Estimates for ideal, clean interfaces

tetragonal ZrSiS(001) on top of cubic ZrRu(110); estimated r²SCAN+rVV10; work of separation per unit area 2.04 J m⁻²